# Surrogate-model predictions for known or invented materials (not calculations)

CaYGeZn (P4mm, #99) by ML-r2SCAN → spectral reflectance R(λ) at 650 nm 49.4 %
ZrRe2W3 (P4/mmm) by ML-r2SCAN → spectral reflectance R(λ) at 650 nm 60.6 %
InAgAu (P-6m2) by ML-r2SCAN → spectral reflectance R(λ) at 650 nm 79.7 %
LiAuSb (P63/mmc) by ML-r2SCAN → spectral reflectance R(λ) at 650 nm 48.5 %
Sn2Pd5Pt5 (C2/m, #12) by ML-r2SCAN → spectral reflectance R(λ) at 650 nm 65.8 %
SrLa2Ni2 (P4/mbm, #127) by ML-r2SCAN → spectral reflectance R(λ) at 650 nm 59.2 %
Er3PtAg2 (Cmmm, #65) by ML-r2SCAN → spectral reflectance R(λ) at 650 nm 58.5 %
Co3Ru4 (R-3m, #166) by ML-r2SCAN → spectral reflectance R(λ) at 650 nm 74.3 %
NdNiSi3 (I4mm, #107) by ML-r2SCAN → spectral reflectance R(λ) at 650 nm 58.5 %
Y2NiHf3 (R-3m) by ML-r2SCAN → spectral reflectance R(λ) at 650 nm 56.0 %
PbSiTe (Pca21, #29) by ML-r2SCAN → spectral reflectance R(λ) at 650 nm 48.4 %
SrNi2Sb (R-3m, #166) by ML-r2SCAN → spectral reflectance R(λ) at 650 nm 48.1 %
YCa4 (P-3m1, #164) by ML-r2SCAN → spectral reflectance R(λ) at 650 nm 67.9 %
Mg4Ag11Be (P2, #3) by ML-r2SCAN → spectral reflectance R(λ) at 650 nm 89.8 %
Ti4Nb4As (R3m, #160) by ML-r2SCAN → spectral reflectance R(λ) at 650 nm 61.1 %
La3Ta3Ag2Cu (P-62m, #189) by ML-r2SCAN → spectral reflectance R(λ) at 650 nm 61.6 %